Estimates, from a fitted model

Columns: ML-estimated atomic volume [Å³]; ML-estimated formation enthalpy [eV/atom]
P6̄m2 Mo₁₃USi₉: 14.72 -0.41
CoSi₂Th: 17.34 -0.76
Cu₂ThSn₂O₅: 15.49 -2.0
ThGa₆: 19.69 -0.34
AmI₃: 38.4 -1.5
U₄Er₂SO₁₄: 14.58 -3.4
UH₆I₂S₅: 21.2 -0.53
CsUP2O9: 16.35 -2.8
UKF₅: 15.67 -3.8
ThWSeO7: 14.20 -2.4